Surrogate-model predictions

Formula & Functional & Remark & Result \\
\hline
Al₃Sc(111) bonded to Sr₂TiO₄(001) & surrogate r²SCAN+rVV10 & this method failed a lab check: a work of adhesion's change between two substrates & reversible work per unit area to separate the interface into two free surfaces 1 J/m² \\
B2 PrMg(110)/orthorhombic MoO₃(100) & surrogate r²SCAN+rVV10 & this method failed a lab check: work of separation & work per unit area to separate the interface into two free surfaces 4.1 J/m² \\
Fm-3m Co(110) on Cmcm CaAg(001) & surrogate r²SCAN+rVV10 & - & work per unit area to separate the interface into two free surfaces 2.3 J/m² \\
Pnma BaH2(001) on Fm-3m NaCl(100) & surrogate r²SCAN+rVV10 & - & work per unit area to separate the interface into two free surfaces 0.3 J/m² \\